Estimates, from a fitted model

Columns: ML-estimated band gap [eV]; ML-estimated rigidity modulus [GPa]; ML-estimated coefficient of thermal conductivity [W/(m K)]
SiGeN2: 3.2 80 25.9
Al0.9Mn0.1N: 5.1 110 18.2
Zn6P7: 1.3 48 2.78
InP0.85Sb0.15: 1.0 31 10.3
BiMnV0.99As0.01O5: 1.8 31 1.74
Bi3Tb2BrO7: 2.5 38 1.26
Ta3CsS2O12: 3.9 40 2.37
Ca3Mg5Ge9O26: 5.4 60 4.27